# Approximate values from a learned model for materials that may not exist (not simulated directly)

With ML-LDA, we obtain for LaZr4Zn5 (100) [No. 123] a surface energy of 1.8 J/m².